F6 Ho1 Na3 (space group P2_1/c, #14), (10-2) surface plane, from the bulk band edges
functional: ML-DFT-HSE06
remark: 4f levels left out
ionization potential: 9.5 eV